Eu4Lu2Nb3S6N6 (R3m) by ML-r2SCAN+rVV10 → ε″ (interband, 3 eV) 7.03
Ba2CuS2F2 (P-4m2) by ML-r2SCAN+rVV10 → ε″ (interband, 3 eV) 0.585
Ba3Sr3Ga18Co4 (Immm) by ML-r²SCAN → ε″ (interband, 3 eV) 14.9
HfRh6Pd5 (Cmmm) by ML-r²SCAN → ε″ (interband, 3 eV) 15.1
Ce9Ga4Sn27Ir8 (I4/mcm) by ML-r²SCAN → ε″ (interband, 3 eV) 17.4
V4BP5 (C2/m) by ML-r²SCAN → ε″ (interband, 3 eV) 14.3
YIr2Si2 (C2/m) by ML-r²SCAN → ε″ (interband, 3 eV) 11.6
LaYIr2As2 (P-3m1) by ML-r²SCAN → ε″ (interband, 3 eV) 10.0
MgTi5 (P6/mmm) by ML-r²SCAN → ε″ (interband, 3 eV) 15.4
TiZr8 (I4/mmm) by ML-r²SCAN → ε″ (interband, 3 eV) 15.8
Sc6IrSe2 (P-62m) by ML-r²SCAN → ε″ (interband, 3 eV) 9.4
Pt4BiSb (C2/m) by ML-r²SCAN → ε″ (interband, 3 eV) 14.2